# Output of a DFT surrogate for materials that may not exist (not first-principles results)

Formula & Space group & Case & Theory & Remark & Result \\
\hline
non-crystalline Si$_{13}$As$_{31}$Te$_{35}$S$_{21}$ (at.%) & - & - & ML-HSE06 & a learned potential made the glass & estimated energy gap excluding band tails 1.82 eV \\
Re(10-10)/monolayer WSi$_2$N$_4$ junction & - & - & ML-r²SCAN+rVV10 & - & ideal work of separation (unrelaxed) 0.52 J/m2 \\
Cr$_3$Zr/a-ZrO$_2$ interface, with 4.5 interfacial O atoms per nm² & - & - & ML-r2SCAN & a learned potential made the glass; this method failed a lab check & effective work function of the metal on the dielectric 3.81 eV \\
Al$_2$MgLa$_3$ & P-3m1 & - & ML-r2SCAN & - & G 27.2 GPa \\
PdSn on ZnTe(001) & - & - & ML-r²SCAN with HSE06 band edges & this method failed a lab check & electron injection barrier 1.24 eV \\
Be2SnHgTe4 & P-43m & - & ML-HSE06 & - & estimated band gap 0.61 eV \\
Sb$_4$W$_5$O$_6$F$_5$ & R-3m & - & ML-r²SCAN+rVV10 & - & bulk modulus B 64 GPa \\
Al$_5$Co$_4$Ti & P4/mmm & Co–Ti antisite pair, charge: 0 & ML-r2SCAN & - & energy required to interchange two atoms on nearby lattice sites 1.63 eV \\
non-crystalline TeO$_2$–PbO–Bi$_2$O$_3$ (59.9 mol% TeO$_2$, 27.1 mol% PbO, 13 mol% Bi$_2$O$_3$) & - & - & ML-r²SCAN with HSE06's shift & a learned potential made the glass; this method failed a lab check & estimated band gap energy by the Tauc method 3.47 eV \\
largely disordered Hf3Ni on amorphous Al2O3 with 4.5 O/nm² between them & - & - & ML-r2SCAN & a learned potential made the glass & work of separation W$_{sep}$ without relaxation 3.40 J/m2 \\
Pb$_3$Re/a-Al$_2$O$_3$ interface & - & - & ML-r2SCAN & a learned potential made the glass & work of separation W$_{sep}$ without relaxation 0.25 J/m2 \\
BeTmRbF$_6$ & Imma & - & ML-PBE0 & - & heat of formation -3.75 eV/atom \\
Fe$_{13}$Mn$_3$Ta$_6$Hf$_{10}$ & P6$_3$/mmc & Ta–Fe antisite pair, charge: 0 & ML-r2SCAN & - & energy required to interchange two atoms on nearby lattice sites 0.47 eV \\
amorphous As10Ge5Si60Se25 & - & - & ML-r²SCAN+rVV10 & a learned potential made the glass & ρ 3.42 g/cc \\
Mo$_3$Tl$_3$IO$_{12}$ & Im-3m & - & ML-GW (G0W0 from HSE06) & - & estimated band gap 2.91 eV \\
InGaSb (In fraction 0.5)–AlSb heterointerface on InAs(001) & - & - & ML-HSE06 + spin-orbit coupling & this method failed a lab check & valence-band offset (In$_{0.5}$Ga$_{0.5}$Sb minus AlSb) 0.60 eV \\
Nb(110)/SrSnO$_3$(001) interface & - & - & ML-r²SCAN+rVV10 & this method failed a lab check & W$_{sep}$ 3.58 J/m2 \\
Sn$_3$NiTe$_6$ & Pm-3m & - & ML-r²SCAN, from the Fermi surface & - & ⟨ħω_p⟩ 3.41 eV \\
P3221 SiO2(01-11) on Cmcm InBr(010) & - & - & ML-r²SCAN+rVV10 & this method failed a lab check & W$_{sep}$ 0.86 J/m2 \\
W6Ir2O & P21/c & (10-4) surface & ML-r2SCAN & - & work function Φ 4.77 eV \\
non-crystalline N$_{67}$Si$_{33}$ (3.190 g/cm3) & - & - & ML-r2SCAN & a learned potential made the glass & static relative permittivity 7.23 \\
ULaSe$_2$ & R-3m & - & ML-r2SCAN & - & heat of formation -1.87 eV/atom \\
non-crystalline Y$_2$O$_3$–Ta$_2$O$_5$ (61 mol% Y$_2$O$_3$, 39 mol% Ta$_2$O$_5$) & - & - & ML-r²SCAN+rVV10 & a learned potential made the glass & formation energy per atom -3.56 eV/atom \\
non-crystalline Al$_{0.48}$Si$_{0.4}$Hf$_{0.12}$O$_{1.32}$N$_{0.29}$ & - & - & ML-r²SCAN+rVV10 & a learned potential made the glass & formation energy per atom -2.78 eV/atom \\
YSbS$_3$ & R3m & V$_{S}$[0], S-rich & ML-r²SCAN+rVV10 & - & ΔE$_f$ 2.16 eV \\
Ta(110)/BiOCl(001) interface & - & - & ML-r²SCAN+rVV10 with HSE06 band edges & - & electron injection barrier -0.10 eV \\
Fe(110)/LiNbO$_3$(11−20) interface & - & - & ML-r²SCAN+rVV10 with HSE06 band edges & - & electron injection barrier 0.94 eV \\
NaSnO$_5$P & C2/c & (001) surface & ML-r²SCAN+rVV10 & - & valence band maximum below the vacuum level 6.68 eV \\
amorphous Hf66Zr25Si9 oxynitride with 50% N & - & - & ML-r²SCAN+rVV10 & a learned potential made the glass & ρ 8.40 g/cc \\
V$_2$Yb$_2$O$_7$ pyrochlore & - & - & ML-r²SCAN+U & - & bulk modulus B 208 GPa \\
NiSi$_2$(111)/monolayer PdSe$_2$ junction & - & - & ML-r²SCAN+rVV10 with HSE06 band edges & this method failed a lab check & electron injection barrier 0.98 eV \\
RhGeTe & Pbca & N$_{Te}$ & ML-r²SCAN with HSE06 band edges & further charges may be stable & acceptor level (0/−1) above E$_v$ 0.29 eV \\